Machine-learning estimates for materials that may not exist (not calculations):

According to ML-r²SCAN+U shifted to the HSE06 gap, BaMnF₄ (barium manganese fluoride) (I4/mcm) has an efficiency of an ideal solar cell 0.5 μm thick by direct absorption of 0.0 %.
According to ML-r²SCAN+U shifted to the HSE06 gap, vanadium nickel manganese oxide (V₄NiMn₃O₁₂) (P1̄) has an efficiency of an ideal solar cell 0.5 μm thick by direct absorption of 26.7 %.
At the ML-r²SCAN+U shifted to the HSE06 gap level, Cr₅Sn(AsS₄)₆ (R3) shows an efficiency of an ideal solar cell 0.5 μm thick by direct absorption of 21.3 %.
According to ML-r²SCAN+rVV10 shifted to the HSE06 gap, CdIn6Br8 (R-3) has an efficiency of an ideal solar cell 0.5 μm thick by direct absorption of 6.2 %.